The following values are all machine-learning estimates of the named functional's results, rather than calculations or measurements. Some random noise has been added.

Entry for an overlayer of K(110) on Ta-ended tungsten carbide-type TaN(0001) with B at 2.00 monolayer coverage at the buried interface (remark: not checked against measurements): ML-estimated r2SCAN interfacial work of separation (both surfaces relaxed, impurity retained by the one that binds it more strongly) = 1.6 J/m2.
The ML-estimated r2SCAN interfacial work of separation (both surfaces relaxed, impurity retained by the one that binds it more strongly) for the Os(0001)/B-ended aluminium diboride-type ScB2(0001) interface after the addition of 3.3 F atoms per square nanometre (remark: not checked against measurements) is 3.8 J/m².
The work of separation obtained with ML-estimated r2SCAN+rVV10 for Ta(110) bonded to tetragonal zirconia-type ZrO2(101) with a sheet density of 5.9e14 B atoms per cm² in between (remark: this method failed a lab check: a work of adhesion's change between two substrates) is about 2.33 J/m².
As for a single Zn interstitial where GdSi (FeB type) meets Ge(110) (remark: an idealized interface), the segregation energy (final minus initial energy as the dopant leaves the semiconductor interior for the best interface site) with ML-estimated r2SCAN comes out at -2.4 eV.
The predicted dopant segregation energy (positive if the dopant prefers the semiconductor interior to every interface site) for interstitial Ru sitting between the C49-TiSi2 (C49) film and the Ge(111) surface (remark: an idealized interface), using ML-estimated r2SCAN, is about -2.8 eV.
Based on ML-estimated HSE06, the pairwise binding energy for F at a site normally held by O and interstitial Ag side by side in CeO2 (remark: all defects neutral) is estimated at 0.6 eV.
Going by ML-estimated HSE06, the neutral binding energy (referenced to the two isolated neutral defects, positive if pairing is favoured) for an extra N atom between lattice sites in the first coordination shell of the W-on-Zn substitution in zinc-blende ZnSe should be about 4.80 eV.
Note on Au at an interstitial site in the interfacial region of Hf3Si2 (U3Si2 type)/Si(001) (remark: an idealized interface): interfacial segregation energy (energy at the preferred interface site, taking the semiconductor interior as zero) with ML-estimated r2SCAN is -1.7 eV.
For a single Zr interstitial at the interface of Si(111) with an overlayer of TiC (remark: an idealized interface), the interfacial segregation energy at the ML-estimated r2SCAN level of theory is -1.7 eV.
Question: For RuAl(110) deposited over 11.3 F atoms per square nanometre on WC-ended W2C(110) (ζ-Fe2N structure) (remark: this method has passed no lab check, and failed one on pairs that react), what is the work of separation (relaxed separated slabs minus the joined interface, per unit area, with the impurity on its preferred side) in ML-estimated r2SCAN+rVV10? Answer: about 1.09 J/m2.
The value we adopt for the ML-estimated r2SCAN interface segregation energy (referenced to the dopant inside the semiconductor, negative if the best interface site attracts it) of the Y5Ge3/Si(001) interface with an extra Zr atom between lattice sites (remark: an idealized interface) is about -1.2 eV.
Within ML-estimated r2SCAN, the interfacial work of separation (both surfaces relaxed, impurity retained by the one that binds it more strongly) for a layer of AgMg(110) on a substrate of N-ended Ta2N(11-21) (ε-Fe2N structure) with 1.1e15 atoms/cm² of O sandwiched between them (remark: not checked against measurements) comes to about 1.48 J/m2.
The overall binding energy obtained with ML-estimated HSE06 for a single B2In2V defect in Ge (Fd-3m) (remark: all defects neutral) is 2.4 eV.
